Machine-learning estimates, not calculations

We ran ML-estimated r2SCAN+rVV10 on cubic RuAl (100) grown on hexagonal TiB2 (0001) and found that its work of separation (WoS) is 6.6 J/m2.
When Fm-3m LiCl(100) on R-3c NdAlO3(10-14) is calculated with ML-estimated r2SCAN+rVV10, the work of separation (WoS) is 0.7 J/m2.
We ran ML-estimated r2SCAN+rVV10 on hexagonal Cd (0001) grown on δ-ZnCl2 (010) (remark: this method failed a lab check: work of separation) and found that its work of separation (WoS) is 0.3 J/m2.
When AlB2-type ThNi2 (10-11) grown on SnSe (010) (Cmcm) is calculated with ML-estimated r2SCAN+rVV10 (remark: this method failed a lab check: work of separation), the work of separation (WoS) is 1.5 J/m2.
When A15 Nb3Au (111) grown on cubic NiAl (111) is calculated with ML-estimated r2SCAN+rVV10, the work of separation (WoS) is 4.8 J/m2.
We ran ML-estimated r2SCAN+rVV10 on Cmcm Nb2B3(010) on Cmc21 Si2N2O(110) (remark: this method failed a lab check: work of separation) and found that its work of separation (WoS) is 2.6 J/m2.
We ran ML-estimated r2SCAN+rVV10 on P21/c Pt5Se4(001) on Fddd Ag2SO4(011) (remark: this method failed a lab check: work of separation) and found that its work of separation (WoS) is 0.7 J/m2.
We ran ML-estimated r2SCAN+rVV10 on rhombohedral Ti5Al2C3 (0001) grown on SiC (111)B (F-43m) (remark: this method failed a lab check: work of separation) and found that its work of separation (WoS) is 6.2 J/m2.
We ran ML-estimated r2SCAN+rVV10 on fcc Ac (111) grown on hexagonal TaSi2 (10-10) and found that its work of separation (WoS) is 2.6 J/m2.
We ran ML-estimated r2SCAN+rVV10 on hexagonal Pt2B (10-10) grown on rhombohedral InF3 (0001) (remark: this method failed a lab check: work of separation) and found that its work of separation (WoS) is 0.9 J/m2.
We ran ML-estimated r2SCAN+rVV10 on D022 NbGa3 (001) grown on C15 LuIr2 (111) and found that its work of separation (WoS) is 4 J/m2.
When Pm-3n Nb3Sn(110) on Im-3m Mo(110) is calculated with ML-estimated r2SCAN+rVV10, the work of separation (WoS) is 5.1 J/m2.
We ran ML-estimated r2SCAN+rVV10 on Cmcm YGe(111) on P-3m1 Ac2O3(0001) (remark: this method failed a lab check: work of separation) and found that its work of separation (WoS) is 1.3 J/m2.
We ran ML-estimated r2SCAN+rVV10 on B2 VTc (100) grown on hexagonal Mg (10-10) and found that its work of separation (WoS) is 3.1 J/m2.
We ran ML-estimated r2SCAN+rVV10 on Pm-3m TiRe(100) on Fm-3m AgCl(100) (remark: this method failed a lab check: work of separation) and found that its work of separation (WoS) is 2.3 J/m2.
When MAX-phase Ti2AlN (0001) grown on cubic MgPd (111) is calculated with ML-estimated r2SCAN+rVV10, the work of separation (WoS) is 3.7 J/m2.
When cubic Ir (100) grown on hexagonal Mg (0001) is calculated with ML-estimated r2SCAN+rVV10, the work of separation (WoS) is 4.5 J/m2.
When I4/mcm CuAl2(110) on P63/mmc Tm(10-11) is calculated with ML-estimated r2SCAN+rVV10, the work of separation (WoS) is 2.9 J/m2.
When hexagonal WS2 (0001) grown on trigonal BaSb2O6 (11-20) is calculated with ML-estimated r2SCAN+rVV10, the work of separation (WoS) is 0.3 J/m2.
When Fm-3m Ni(110) on P21/m PbTi3O7(100) is calculated with ML-estimated r2SCAN+rVV10 (remark: this method failed a lab check: work of separation), the work of separation (WoS) is 1.2 J/m2.
We ran ML-estimated r2SCAN+rVV10 on cubic ZrO2 (110) grown on rhombohedral RbDyO2 (10-14) and found that its work of separation (WoS) is 1.6 J/m2.
We ran ML-estimated r2SCAN+rVV10 on hexagonal Zr5Al3C (10-10) grown on cubic Cu3NbSe4 (110) (remark: this method failed a lab check: work of separation) and found that its work of separation (WoS) is 2 J/m2.
We ran ML-estimated r2SCAN+rVV10 on bcc K (111) grown on rhombohedral YOF (0001) (remark: this method failed a lab check: work of separation) and found that its work of separation (WoS) is 0.4 J/m2.
When monoclinic TaAs2 (10-1) grown on bcc Li (111) is calculated with ML-estimated r2SCAN+rVV10, the work of separation (WoS) is 2.1 J/m2.
We ran ML-estimated r2SCAN+rVV10 on Pm-3m CoGa(110) on Fm-3m Co2MnSi(110) and found that its work of separation (WoS) is 4.3 J/m2.
We ran ML-estimated r2SCAN+rVV10 on the La (111)/TiO2 (101) (anatase structure) interface (remark: this method failed a lab check: a work of adhesion's change between two substrates) and found that its interfacial cleavage energy is 2 J/m2.
When orthorhombic IrGe (101) grown on tetragonal Mo2B (101) is calculated with ML-estimated r2SCAN+rVV10, the work of separation (WoS) is 4.2 J/m2.
We ran ML-estimated r2SCAN+rVV10 on orthorhombic SrV2O6 (001) grown on cubic Ge (110) and found that its work of separation (WoS) is 0.7 J/m2.
When Sr(111) on V-ended VB2(0001) (aluminium diboride structure) is calculated with ML-estimated r2SCAN+rVV10 (remark: this method has passed no lab check, and failed one on pairs that react), the interfacial cleavage energy is 1.9 J/m2.
When orthorhombic Sr2Sn (001) grown on cubic CsPbBr3 (100) is calculated with ML-estimated r2SCAN+rVV10, the work of separation (WoS) is 1.1 J/m2.
We ran ML-estimated r2SCAN+rVV10 on P213 RhSi(100) on F-43m LiZnN(100) (remark: this method failed a lab check: work of separation) and found that its work of separation (WoS) is 1.8 J/m2.
We ran ML-estimated r2SCAN+rVV10 on P63/mmc BaNiO3(11-20) on R-3c AlF3(01-12) and found that its work of separation (WoS) is 2.1 J/m2.